Machine-learning estimates, not calculations

We ran estimated HSE06 on interstitial C next to interstitial Cu in HfO2 (Pca21) (remark: shallow levels aren't counted) and found that its -1/-3 ionization level above the VBM is 5.21 eV. When the first-neighbour pair formed by the C-on-N substitution and a single Zn atom replacing B in h-BN (P63/mmc) is calculated with surrogate HSE06, the energy released by the reaction C_N(+1) + Zn_B(+1) → C_N–Zn_B(+2) is 1.86 eV. When W on In's site next to interstitial Li in bixbyite In2O3 (Ia-3) is calculated with surrogate HSE06, the charge-neutral pair binding energy is -0.61 eV. We ran surrogate r2SCAN on mobile interstitial Ta in the +5 charge state in SnO (P4/nmm) (tetragonal) and found that its migration barrier is 1.36 eV. When the Si interstitial [-2] in diamond is calculated with ML-estimated HSE06, the migration barrier is 2.87 eV. We ran ML-estimated r2SCAN on the interstitial Sb atom in the +1 charge state in CaF2 (Fm-3m) (fluorite-type) and found that its migration barrier is 1.17 eV. We ran ML-predicted r2SCAN on W_Al–V_Al pair with charge 0 in zinc-blende AlAs and found that its kinetic barrier to long-range diffusion is 2.33 eV. We ran surrogate HSE06 on the P_Ge-Mn_i complex in germanium and found that its charge-conserving binding energy for P_Ge(+1) + Mn_i(+1) → P_Ge–Mn_i(+2) is -0.15 eV.